formula & symmetry & system & functional & remark & result \\
\hline
film of cubic Sc$_{3}$InN (111) on orthorhombic Ta$_{5}$B$_{6}$ (010) & - & - & ML-r²SCAN+rVV10 & this method failed a lab check & ideal work of separation (W$_{sep}$) 4.66 J/m² \\
BaAlC$_{3}$ & P6/mmm & - & ML-r²SCAN+rVV10 & - & heat of formation -0.19 eV/atom \\
Be$_{2}$Sn$_{2}$As$_{3}$P & C2 & carbon replacing arsenic (C$_{As}$), in the growth that favours it most & ML-r²SCAN with HSE06 band edges & further charges may be stable & formation energy with the Fermi level at midgap 2.16 eV \\
LaY$_{3}$O$_{6}$ & C2 & pair of La_Y and Y_La antisite defects, charge: 0 & ML-r²SCAN & - & energy cost of swapping two nearby atoms -0.14 eV \\
hexagonal TaB$_{2}$ (10$\bar{1}$1) contact on monoclinic Y$_{2}$SiO$_{5}$ (20$\bar{1}$) & - & - & ML-r²SCAN+rVV10 with HSE06 band edges & this method failed a lab check & barrier height Φ$_{Bn}$ 2.41 eV \\
V$_{3}$As$_{3}$H$_{2}$O$_{16}$ & P$\bar{3}$m1 & - & ML-r²SCAN+U & - & compression modulus 51.3 GPa \\
Nb$_{3}$Si & P4$_{2}$/n & (120) facet & ML-r²SCAN+rVV10 & - & work function 3.98 eV \\
SrCaAl$_{2}$Nb$_{2}$O$_{10}$ & Pc & - & ML-r²SCAN & - & predicted band-gap energy 3.43 eV \\
YAl2Pd8 & C2/m & - & ML-r²SCAN & - & plasma frequency ω$_{p}$ 4.00 eV \\
Zr & Im$\bar{3}$m & dilute-limit Mg incorporation & ML-r²SCAN & - & ΔH$_{sol}$ (elemental solute reference) 0.19 eV \\
Mn$_{2}$Fe$_{6}$SnGe$_{7}$ & Cmc2$_{1}$ & - & ML-r²SCAN & - & plasma frequency ω$_{p}$ 2.15 eV \\
RbGeSbTe3 & Imm2 & - & ML-r²SCAN+rVV10 & - & predicted band-gap energy 0.31 eV \\